Machine-learning estimates, not calculations

According to surrogate r2SCAN+rVV10, CsS(010) with a ZnTe(111)B overlayer has an ideal work of separation (W_sep) of 0.38 J m-2.